Estimated by a model fitted to DFT

According to surrogate r²SCAN+rVV10, orthorhombic Ru2Si(010)/hexagonal WN(0001) has a work of interfacial separation of 5.9 J m⁻².
At the surrogate r²SCAN+rVV10 level, hexagonal Zr3Al3C5(0001)/cubic HoTl(111) shows a work of interfacial separation of 2.1 J m⁻².
At the surrogate r²SCAN+rVV10 level, cubic FeSi(100)/cubic Rb2Te(110) shows a work of interfacial separation of 0.7 J m⁻².
According to surrogate r²SCAN+rVV10, W(111) [Pm-3n]/hexagonal CrSb(0001) has a work of interfacial separation of 4.3 J m⁻².
According to surrogate r²SCAN+rVV10, orthorhombic FeAl6(001)/cubic Nb3Ge(111) has a work of interfacial separation of 3.6 J m⁻².
At the surrogate r²SCAN+rVV10 level, I4/mmm In(110) on Pm-3m CoAl(110) shows a work of interfacial separation of 2.2 J m⁻².
According to surrogate r²SCAN+rVV10, V(110) on TaN(11−20) (ε-TaN structure) (remark: this method has passed no lab check, and failed one on pairs that react) has a work of separation (WoS) of 4.7 J m⁻².
At the surrogate r²SCAN+rVV10 level, Re(0001) on LaInO3(010) (orthorhombic perovskite structure) (remark: this method failed a lab check: a work of adhesion's change between two substrates) shows a work of separation (WoS) of 2.5 J m⁻².
At the surrogate r²SCAN+rVV10 level, tetragonal CoF2(101)/hexagonal LiO(0001) shows a work of interfacial separation of 0.8 J m⁻².
According to surrogate r²SCAN+rVV10, tetragonal BiOBr(001)/orthorhombic SrSnO3(101) has a work of interfacial separation of 0.4 J m⁻².
According to surrogate r²SCAN+rVV10, cubic Al(100)/orthorhombic FeP2(101) (remark: this method failed a lab check: work of separation) has a work of interfacial separation of 2.7 J m⁻².
At the surrogate r²SCAN+rVV10 level, cubic HfRu(110)/hexagonal TaSi2(0001) shows a work of interfacial separation of 4.5 J m⁻².